These calculated values have been blurred a little, so none is exact

Q: What does approximate r2SCAN give for Te on the C site paired with a C vacancy with charge 0 in C (diamond-cubic) (remark: r2SCAN's barrier changed by -0.51 eV from the smaller supercell to the larger, so it may not be converged in the cell's size)?
A: The activation energy for migration (in all three dimensions) is 10.45 eV.

Task: estimate the approximate HSE06 result for the 0 state of Zn in interstitial configuration in Y2O3 (Ia-3) (bixbyite) (remark: In r2SCAN a form with the displaced host atom further from the guest, or the host further rearranged, lies up to 0.4 eV below the lowest compact form).
Answer: hopping barrier for long-range diffusion (in all three dimensions) 0.58 eV

Q: What does approximate r2SCAN give for the Al_Zr-V_Zr pair in charge state -5 in ZrO2 (P42/nmc) (tetragonal) (remark: The guest and the vacancy have formal charges of one sign, so they may repel, and be kept together only by the definition; With this defect the whole of the smaller supercell can distort from the tetragonal structure, and fall in r2SCAN by 0.8 eV; The lowest form's or the saddle's largest moves, in the smaller cell and then in HSE06, add up to over 0.8 Å, so HSE06's value is less sure)?
A: The diffusion barrier (along [0 0 1]) is 2.42 eV.

Q: What does approximate r2SCAN give for Cl(O) diffusing via V(O) [+3] in GeO2 (α-quartz) (remark: The guest and the vacancy have formal charges of one sign, so they may repel, and be kept together only by the definition)?
A: The rate-limiting migration barrier (along [0 0 1]) is 2.66 eV.